{"formula": "Sn2GeSe3", "sg": "P-6m2, hexagonal", "xc": "ML-r2SCAN", "plasma frequency ωp [eV]": 1.05}
{"formula": "zirconium zinc antimonide (Zr5Zn2Sb)", "sg": "I4/mcm, tetragonal", "xc": "ML-r2SCAN", "plasma frequency ωp [eV]": 2.23}